Properties predicted by machine learning (not simulated directly):

ML-r2SCAN shifted to the HSE06 gap run on MnLa2O5 in I4/m finished: predicted offset of the absorption onset above the band gap = 0.09 eV
ML-r2SCAN+rVV10 and r2SCAN run on ThCuTlSe3 in Cmcm finished: Fröhlich electron-phonon coupling parameter for holes = 2.2